Estimated by a model fitted to DFT

Hf3Ge (100) (P42/n)/PtSb (10-10) (P63/mmc) interface by surrogate r²SCAN+rVV10 → work of separation 3.1 J/m²
LiAlSi (110) (F-43m)/BaCu2O2 (001) (I41/amd) interface by surrogate r²SCAN+rVV10 → work of separation 1.5 J/m²
PbS (100) (Fm-3m)/CdS (10-10) (P63mc) interface by surrogate r²SCAN+rVV10 → work of separation 0.5 J/m²
NbAu2 (11-20) (P6/mmm)/NaF (100) (Fm-3m) interface by surrogate r²SCAN+rVV10 (remark: this method failed a lab check: work of separation) → work of separation 0.7 J/m²
BiS2 (10-1) (C2/m)/Au2O3 (100) (Fdd2) interface by surrogate r²SCAN+rVV10 → work of separation 1.9 J/m²
Ni3N (0001) (P6322)/BaTe3 (100) (P-421m) interface by surrogate r²SCAN+rVV10 (remark: this method failed a lab check: work of separation) → work of separation 2.3 J/m²
Pbam PbZrO3(001) on Pm-3m RbGeI3(100) by surrogate r²SCAN+rVV10 → work of separation 0.6 J/m²
CdZnTe2 (100) (P-4m2) [zincblende (110)]/CaBr2 (110) (Pnnm) interface by surrogate r²SCAN+rVV10 → work of separation 0.2 J/m²
P42/mnm CrO2(101) on Fm-3m PtSn2(111) by surrogate r²SCAN+rVV10 → work of separation 1.2 J/m²